Rough figures, taken from calculations and perturbed at random.

For reference, the approximate HSE06 binding energy (positive if they attract) (between neutral defects) for a fluorine substitutional on oxygen adjacent to a vacancy on the tin sublattice (F_O–V_Sn) in α-stannous oxide is 0.72 eV.
What does approximate HSE06 give for the binding energy (positive if they attract) (between neutral defects) of a chlorine substitutional on carbon adjacent to an interstitial hydrogen atom (Cl_C–Hᵢ) in 4H-silicon carbide? about 3.1 eV.
Modelling B_Ga or B_In at the In₀.₂₅Ga₀.₇₅N/GaN(0001) interface (2D concentration of 2.85×10¹⁴ atoms per cm²) with approximate HSE06, one finds that the segregation energy (from the interior of GaN) is about -0.7 eV.
The entry for a beryllium substitutional on gallium adjacent to a sulfur substitutional on arsenic (Be_Ga–S_As) in cubic gallium(III) arsenide records the approximate HSE06 binding energy (positive if they attract) (between neutral defects) as 2.09 eV.
The approximate HSE06 data give the top of the highest hop in which the guest moves for diffusion of the Ge_Ga-V_Ga complex in zinc-blende gallium(III) arsenide (2- charge state) as 2.7 eV.
